Surrogate-model predictions

[ML-estimated r2SCAN+rVV10] Fm-3m Fe3Si(110)/P63/mmc Zr(0001): work of interfacial separation = 3.88 J m-2
[ML-estimated r2SCAN+rVV10] P63/mmc Tm(0001)/P63mc PbI2(0001) [4H polytype] (remark: this method failed a lab check: work of separation): work of interfacial separation = 1.38 J m-2
[ML-estimated r2SCAN+rVV10] I4/mcm CuAl2(211)/Pm-3m Sc3InN(110): work of interfacial separation = 2.25 J m-2
[ML-estimated r2SCAN+rVV10] Cmc21 WP2(111)/I-42d CuPN2(100) (remark: this method failed a lab check: work of separation): work of interfacial separation = 2.44 J m-2
[ML-estimated r2SCAN+rVV10] Fm-3m Pb(111)/Imma Zn2SnO4(010) [spinel (110)] (remark: this method failed a lab check: work of separation): work of interfacial separation = 1.5 J m-2
[ML-estimated r2SCAN+rVV10] P6/mmm TiB2(10-12)/P213 RhSi(110): work of interfacial separation = 3.59 J m-2
[ML-estimated r2SCAN+rVV10] Pm-3m SrMg(110)/F-43m CdTe(110) (remark: this method failed a lab check: work of separation): work of interfacial separation = 1.22 J m-2
[ML-estimated r2SCAN+rVV10] P42/mnm TaO2(100)/I4122 CdAs2(110) (remark: this method failed a lab check: work of separation): work of interfacial separation = 0.56 J m-2
[ML-estimated r2SCAN+rVV10] P-3m1 NiTe2(0001)/P63/m Si3N4(0001) (remark: this method failed a lab check: work of separation): work of interfacial separation = 0.96 J m-2
[ML-estimated r2SCAN+rVV10] Pm-3m NdZn(110)/P63/mmc Cr2AlC(0001): work of interfacial separation = 3.4 J m-2
[ML-estimated r2SCAN+rVV10] Pnma PtGe(001) on Cmcm La3TaO7(001) (remark: this method failed a lab check: work of separation): work of interfacial separation = 1.55 J m-2
[ML-estimated r2SCAN+rVV10] Pmmn Cu3Ge(001) on P4/mmm Ba2Nb5O9(001): work of interfacial separation = 1.37 J m-2
[ML-estimated r2SCAN+rVV10] I4/mmm In(001)/P-3m1 SrMg2N2(10-11) (remark: this method failed a lab check: work of separation): work of interfacial separation = 0.76 J m-2
[ML-estimated r2SCAN+rVV10] Pnma SrCO3(001)/P42/nmc HfO2(100): work of interfacial separation = 1.5 J m-2
[ML-estimated r2SCAN+rVV10] I4/m Nb4N5(001) on C2/m NbAs2(20-1): work of interfacial separation = 1.43 J m-2
[ML-estimated r2SCAN+rVV10] Ce(111) on top of scheelite-type CaWO4(001) (remark: this method failed a lab check: a work of adhesion's change between two substrates): work of separation (WoS) = 1.33 J m-2